Output of a DFT surrogate for known or invented materials.

TlAuIn₂S₄ (I-4, #82) by ML-r2SCAN shifted to the HSE06 gap -> birefringence at 589 nm 0.209
Mn15Te4Se2O36 (Pnma) by ML-r2SCAN+U shifted to the HSE06 gap -> birefringence at 589 nm 0.037
TiCrHgPtO6 (P2/m) by ML-r2SCAN shifted to the HSE06 gap -> birefringence at 589 nm 0.59
monoclinic YScO<sub>2</sub>S (P2<sub>1</sub>/m) by ML-r2SCAN shifted to the HSE06 gap -> birefringence at 589 nm 0.103
orthorhombic copper(II) metasilicate (Pmma) by ML-r2SCAN shifted to the HSE06 gap -> birefringence at 589 nm 0.173
triclinic chromium nickel tin fluoride CrNiSn<sub>2</sub>F<sub>12</sub> (P-1) by ML-r2SCAN shifted to the HSE06 gap -> birefringence at 589 nm 0.046
tetragonal Li<sub>6</sub>Y<sub>3</sub>Lu<sub>2</sub>BiTe<sub>8</sub>S<sub>4</sub> (P-42m) by ML-r2SCAN+rVV10 shifted to the HSE06 gap -> birefringence at 589 nm 0.27
NaGaMo2O8 (P-1) by ML-r2SCAN shifted to the HSE06 gap -> birefringence at 589 nm 0.051
monoclinic Ba<sub>4</sub>H<sub>6</sub>BrCl (C2) by ML-r2SCAN shifted to the HSE06 gap -> birefringence at 589 nm 0.0175
rhombohedral Bi<sub>3</sub>Fe<sub>2</sub>Sb<sub>3</sub>O<sub>14</sub> (R-3m) by ML-r2SCAN+U shifted to the HSE06 gap -> birefringence at 589 nm 0.026
monoclinic Pr<sub>3</sub>Si<sub>2</sub>O<sub>7</sub>I<sub>3</sub> (P2<sub>1</sub>) by ML-r2SCAN shifted to the HSE06 gap -> birefringence at 589 nm 0.043
CaSc2GeB3N7 (Cm) by ML-r2SCAN shifted to the HSE06 gap -> birefringence at 589 nm 0.123
rhombohedral SrMn(SO<sub>4</sub>)<sub>2</sub> (R-3) by ML-r2SCAN+U shifted to the HSE06 gap -> birefringence at 589 nm 0.0134
rhombohedral C<sub>8</sub>H<sub>20</sub>N<sub>14</sub>Sn (R3) by ML-r2SCAN+rVV10 shifted to the HSE06 gap -> birefringence at 589 nm 0.045
triclinic C<sub>13</sub>H<sub>18</sub>ClNS (P-1) by ML-r2SCAN+rVV10 shifted to the HSE06 gap -> birefringence at 589 nm 0.27
monoclinic Cr(Se<sub>2</sub>O<sub>5</sub>)(SeO<sub>4</sub>) (Cc) by ML-r2SCAN shifted to the HSE06 gap -> birefringence at 589 nm 0.48